Properties predicted by machine learning for known or invented materials (not calculations):

Compound & Symmetry & System & Theory & Median speed (heat carriers) [km/s] \\
\hline
Ga$_{4}$B$_{6}$Se$_{15}$ & R3, no. 146 & at 300 K & ML-r2SCAN meta-GGA & 2.04 \\
EuHCl (europium hydride chloride) & P4/nmm, no. 129 & at 300 K & ML-r2SCAN meta-GGA & 1.88 \\